Surrogate-model predictions

Compound  Theory  Remark  Interfacial work of separation [J/m2]
B27-TiB (001)/hexagonal AuSn (10-11)  surrogate r2SCAN+rVV10  -  3.08
monoclinic Te2O5 (10-1)/tetragonal Ba2ZnN2 (101)  surrogate r2SCAN+rVV10  -  0.83
β-Mn-type Mo3Al2C (100)/cubic V3Sb (100)  surrogate r2SCAN+rVV10  -  4.69
hexagonal Ti5Si3 (10-10)/orthorhombic HfSi2 (010)  surrogate r2SCAN+rVV10  -  4.4
orthorhombic Rb2PtS2 (011)/hexagonal CdSe (10-10)  surrogate r2SCAN+rVV10  -  0.39
film of Zr (0001) on TiO2-ended SrTiO3 (001)  surrogate r2SCAN+rVV10  this method failed a lab check: a work of adhesion's change between two substrates  2.85
tetragonal Co2B (101)/hexagonal Cd (0001)  surrogate r2SCAN+rVV10  -  2.07
cubic ZrC (100)/tetragonal MnGa (001)  surrogate r2SCAN+rVV10  -  2.72
tetragonal CoPt (100)/pyrite-type RuSe2 (100)  surrogate r2SCAN+rVV10  this method failed a lab check: work of separation  2.21
Im-3m Li(100) on P6/mmm ScB2(11-20)  surrogate r2SCAN+rVV10  -  2.3
cubic Ti2C (100)/tetragonal AlInAs2 (001) [zincblende (100)]  surrogate r2SCAN+rVV10  this method failed a lab check: work of separation  2.21
rhombohedral SrSn2As2 (0001)/trigonal GeO2 (10-10)  surrogate r2SCAN+rVV10  this method failed a lab check: work of separation  1.36